{"formula": "Ti4Nb2Ga3N3", "sg": "P63/mmc, hexagonal", "xc": "ML-r²SCAN, quasi-harmonic to first order", "direction-averaged linear expansion coefficient αL(300 K) computed with the r2SCAN functional [10⁻⁶/K]": 7.9}
{"formula": "Zr10Ti5Al6W3", "sg": "I4/mmm, tetragonal", "xc": "ML-r2SCAN meta-GGA", "direction-averaged coefficient of linear thermal expansion (CLTE) at 300 K [10⁻⁶/K]": 7.4}
{"formula": "Ca2Ti7O16", "sg": "R-3", "xc": "ML-r2SCAN meta-GGA", "direction-averaged coefficient of linear thermal expansion (CLTE) at 300 K [10⁻⁶/K]": 9.3}
{"formula": "GaAl3N4", "sg": "Cm, monoclinic", "xc": "ML-r2SCAN meta-GGA", "direction-averaged coefficient of linear thermal expansion (CLTE) at 300 K [10⁻⁶/K]": 3.2}
{"formula": "B4SbP3", "sg": "P-43m, cubic", "xc": "ML-r²SCAN+rVV10", "direction-averaged coefficient of linear thermal expansion (CLTE) at 300 K [10⁻⁶/K]": 3.6}
{"formula": "CaCdSi2O6", "sg": "Cm, monoclinic", "xc": "ML-r2SCAN meta-GGA", "direction-averaged coefficient of linear thermal expansion (CLTE) at 300 K [10⁻⁶/K]": 7.8}
{"formula": "Y4C3", "sg": "P-4m2", "xc": "ML-r²SCAN, quasi-harmonic to first order", "direction-averaged linear expansion coefficient αL(300 K) computed with the r2SCAN functional [10⁻⁶/K]": 8.9}
{"formula": "NiMoO4", "sg": "Cmcm, orthorhombic", "xc": "ML-r²SCAN+U", "direction-averaged coefficient of linear thermal expansion (CLTE) at 300 K [10⁻⁶/K]": 8.7}